Estimates, from a fitted model

Columns: ML-estimated band gap [eV]; ML-estimated shear modulus [gigapascals]; ML-estimated Debye temperature [K]
Zr1.12Ta0.88N3.03O0.12, 1.72, 126, 514
ScSb<sub>3</sub>F<sub>18</sub>, 6.67, 14.2, 249
K2CdBr4, 4.26, 7.1, 143
AlKSe<sub>2</sub>, 3.54, 10.4, 191
Mn0.1Hg0.9Se, 0.91, 14.3, 138
CsNb<sub>3</sub>Te<sub>2</sub>O<sub>12</sub>, 3.49, 36.0, 316
Mg<sub>0.31</sub>Mn<sub>0.69</sub>GeN<sub>2</sub>, 2.69, 77, 557
Mn2SO5, 5.39, 31.4, 419
monoclinic MoKO<sub>5</sub>NCl (C2/m, No. 12), 3.37, 10.1, 230
orthorhombic Mg<sub>0.93</sub>Cu<sub>0.07</sub>Ti<sub>2</sub>O<sub>5</sub> (Cmcm, No. 63), 2.54, 73, 660
Al<sub>5</sub>Te<sub>8</sub>Ag, 1.92, 17.7, 202
La<sub>2</sub>CoIr<sub>0.17</sub>Ti<sub>0.83</sub>O<sub>6</sub>, 0.99, 67, 423
MoSe2O4F2, 2.65, 17.7, 245
Sr<sub>2</sub>CO<sub>4</sub>, 6.16, 27.2, 359
In0.08Ga0.92As, 1.29, 43.6, 330
tetragonal Zr<sub>3</sub>Gd<sub>2</sub>Li<sub>2</sub>O<sub>10</sub> (I4/mmm, No. 139), 5.21, 75, 494